Formula & Method & Remark & Work of separation W$_{sep}$ without relaxation [J/m²] \\
\hline
crystalline RuW–a-Al$_2$O$_3$ interface, with 2 O/nm² at the interface & ML-DFT-r2SCAN & a learned potential made the glass & 2.17 \\
V$_3$Ti–a-ZrO$_2$ interface & ML-DFT-r2SCAN & a learned potential made the glass & 4.22 \\
crystalline TlAlN$_2$–a-HfSiO$_4$ interface & ML-DFT-r2SCAN & a learned potential made the glass & 1.46 \\
SrV–a-SiO$_2$ interface & ML-DFT-r2SCAN & a learned potential made the glass & 2.67 \\
MoTl on amorphous HfO2 & ML-DFT-r2SCAN & a learned potential made the glass & 0.54 \\
crystalline Ir$_3$TaN$_4$–a-ZrO$_2$ interface, with 4.5 O/nm² at the interface & ML-DFT-r2SCAN & a learned potential made the glass & 3.80 \\
CaRu–a-HfSiO$_4$ interface & ML-DFT-r2SCAN & a learned potential made the glass & 2.12 \\
FeSi–a-Al$_2$O$_3$ interface & ML-DFT-r2SCAN & a learned potential made the glass & 1.11 \\
crystalline Cr$_3$Be–a-Al$_2$O$_3$ interface, with 2 O/nm² at the interface & ML-DFT-r2SCAN & a learned potential made the glass & 2.44 \\
crystalline Nb$_3$VN$_4$–a-Al$_2$O$_3$ interface & ML-DFT-r2SCAN & a learned potential made the glass & 1.40 \\
ReRu–a-HfO$_2$ interface & ML-DFT-r2SCAN & a learned potential made the glass & 2.19 \\
Pt$_3$La–a-SiO$_2$ interface & ML-DFT-r2SCAN & a learned potential made the glass & 1.22 \\
Pb$_3$Sr–a-Al$_2$O$_3$ interface & ML-DFT-r2SCAN & a learned potential made the glass & 1.20 \\
V$_3$Zn–a-HfO$_2$ interface, with 2 O/nm² at the interface & ML-DFT-r2SCAN & a learned potential made the glass & 3.02 \\
crystalline Re$_3$Ni–a-HfO$_2$ interface, with 7 O/nm² at the interface & ML-DFT-r2SCAN & a learned potential made the glass & 2.08 \\
MnSr–a-HfO$_2$ interface & ML-DFT-r2SCAN & a learned potential made the glass & 2.48 \\
Ru$_3$Be–a-ZrO$_2$ interface & ML-DFT-r2SCAN & a learned potential made the glass & 2.51 \\
LaNi–a-HfO$_2$ interface & ML-DFT-r2SCAN & a learned potential made the glass & 2.89 \\
Ti$_3$Ag–a-SiO$_2$ interface & ML-DFT-r2SCAN & a learned potential made the glass & 1.57 \\
crystalline TiTaC$_2$–a-HfO$_2$ interface & ML-DFT-r2SCAN & a learned potential made the glass & 1.72 \\
crystalline NbTiC$_2$–a-ZrO$_2$ interface, with 4.5 O/nm² at the interface & ML-DFT-r2SCAN & a learned potential made the glass & 3.75 \\
largely disordered Y$_3$Rh–a-HfO$_2$ interface & ML-DFT-r2SCAN & a learned potential made the glass & 3.99 \\
W$_3$Cu–a-ZrO$_2$ interface, with 4.5 O/nm² at the interface & ML-DFT-r2SCAN & a learned potential made the glass & 3.19 \\
In3Hf on amorphous SiO2 & ML-DFT-r2SCAN & a learned potential made the glass & 0.14 \\
crystalline Ga–a-HfSiO$_4$ interface, with 2 O/nm² at the interface & ML-DFT-r2SCAN & a learned potential made the glass & 1.01 \\
Hf$_3$Cu–a-Al$_2$O$_3$ interface & ML-DFT-r2SCAN & a learned potential made the glass & 3.53 \\
Sb3Mo on amorphous ZrO2 & ML-DFT-r2SCAN & a learned potential made the glass & 0.29 \\
TcRu–a-HfO$_2$ interface & ML-DFT-r2SCAN & a learned potential made the glass & 2.29 \\
crystalline Ti$_3$HfN$_4$–a-ZrO$_2$ interface & ML-DFT-r2SCAN & a learned potential made the glass & 2.23 \\
Zn3Al on amorphous HfO2 & ML-DFT-r2SCAN & a learned potential made the glass & 1.41 \\
BiAg–a-SiO$_2$ interface & ML-DFT-r2SCAN & a learned potential made the glass & 0.04 \\
La$_3$In–a-Al$_2$O$_3$ interface & ML-DFT-r2SCAN & a learned potential made the glass & 2.86 \\